crystal	functional	remark	electron barrier [eV]
GaN/a-Al₀.₉Mg₀.₁O₀.₈₈N₀.₃₈ interface	ML-r2SCAN with hybrid band edges	a learned potential made the glass; this method failed a lab check	1.8
GaAs/a-Zr₀.₆Nb₀.₄O₂.₂ interface	ML-r2SCAN with hybrid band edges	a learned potential made the glass; this method failed a lab check	0.9
Si/a-Tb₀.₆Zr₀.₄O₁.₂₄N₀.₃₁ interface	ML-r2SCAN with hybrid band edges	a learned potential made the glass; this method failed a lab check; 4f levels left out	1.3
amorphous In2O3 on GaP	ML-r2SCAN with hybrid band edges	a learned potential made the glass; this method failed a lab check	-1.8
Si/a-Sr₂Ga₂O₅ interface	ML-r2SCAN with hybrid band edges	a learned potential made the glass; this method failed a lab check	0.7
amorphous Al0.7La0.3O0.91N0.39 on monolayer WSe2	ML-r2SCAN with hybrid band edges	a learned potential made the glass; this method failed a lab check	2.0
GaN/a-TaO₁.₈₂N₀.₄₅ interface	ML-r2SCAN with hybrid band edges	a learned potential made the glass; this method failed a lab check	0.8
3C-SiC/a-Sr₀.₆Si₀.₄O₁.₄ interface	ML-r2SCAN with hybrid band edges	a learned potential made the glass; this method failed a lab check	3.1
amorphous Ta0.7Zr0.3O2.35 on monolayer WS2	ML-r2SCAN with hybrid band edges	a learned potential made the glass; this method failed a lab check	0.8
WS₂ monolayer/a-Sr₀.₆Hf₀.₄O₁.₄ interface	ML-r2SCAN with hybrid band edges	a learned potential made the glass; this method failed a lab check	3.2
GaN/a-Ga₀.₉Ba₀.₁O₁.₄₅ interface	ML-r2SCAN with hybrid band edges	a learned potential made the glass; this method failed a lab check	0.6
InGaAs₂/a-B₀.₈Al₀.₂O₁.₅ interface	ML-r2SCAN with hybrid band edges	a learned potential made the glass; this method failed a lab check	4.9
amorphous Si1O0.8N0.8 on InAs	ML-r2SCAN with hybrid band edges	a learned potential made the glass; this method failed a lab check	4.2
amorphous Al0.5Si0.5O0.39N0.91 on Ga2AsP	ML-r2SCAN with hybrid band edges	a learned potential made the glass; this method failed a lab check	1.8
Si/a-GaYO₃ interface	ML-r2SCAN with hybrid band edges	a learned potential made the glass; this method failed a lab check	0.8
amorphous Si0.8Ge0.2O1.71N0.19 on monolayer WS2	ML-r2SCAN with hybrid band edges	a learned potential made the glass; this method failed a lab check	2.0